Machine-learning estimates, not calculations

According to ML-predicted r2SCAN+rVV10, orthorhombic V3B4(001) with a cubic ZrC(100) overlayer has a work of separation W_sep of 3.8 J m-2.